Estimates, from a fitted model

For each compound: ML-estimated phonon thermal conductivity [W/(m K)]; ML-estimated average volume per atom [Å³/atom]
Tb2Ru3Si5: 5.4 15.97
Lu₇Mn₂Te₂: 3.05 24.8
Ta₀.₇₇₇₆S₀.₀₃₂₄RhSb: 2.77 19.43
GdRe₆O₈: 7.6 12.39
Sr0.94Fe4Sb11.476Bi0.604: 1.49 22.9
Sr₅Al₂As₆: 1.37 27.5
IrSbTl: 2.87 22.2